However they are worded, all statements below give machine-learned estimates of the named method's results, not calculations or measurements. Some random noise has been added.

Property: pair binding energy (neutral charge states, negative if unbound); system: Cu substituting for Be in the first coordination shell of a single O vacancy in BeO (P63mc); estimated HSE06 value: 5.4 eV.
As for Ta(110) on rhombohedral trifluoride-type AlF3(01-12) with 7.3e14 atoms/cm² of B between them (remark: this method failed a lab check: a work of adhesion's change between two substrates), the work of separation with estimated r2SCAN+rVV10 comes out at 0.8 J/m2.
In the estimated r2SCAN description of Ag(111) on Mn5Si3-type Ti5Si3(10-10) with Cl at an areal density of 9.9 nm^-2 between them (remark: not checked against measurements), the relaxed separation work (lower of the values for leaving the impurity on the film or on the substrate) is 0.4 J/m².
At the estimated HSE06 level, the neutral-interstitial binding energy for a single NV defect in silicon after capturing Ni at an interstitial site is 3.3 eV.
Estimated HSE06 predicts the pairing energy (isolated neutral defects minus neutral pair, positive if bound) for the W_i defect with a single Br atom replacing Ge as its nearest neighbour in Ge to be about 2.2 eV.
Method: estimated r2SCAN; property: film-substrate work of separation (including relaxation, with the impurity remaining on the surface where it is more stable); structure: a layer of In(101) on a substrate of N-ended Ta2N(-12-11) (ε-Fe2N structure) with 2/3 ML of F sandwiched between them (remark: not checked against measurements); value: 0.3 J/m².
[estimated HSE06] The association energy (energy released on pairing, with all species neutral) for a complex of one Ga atom in place of a host La atom and substitutional Ni on the La site at nearest-neighbour separation in LaAlO3 is 1.8 eV.
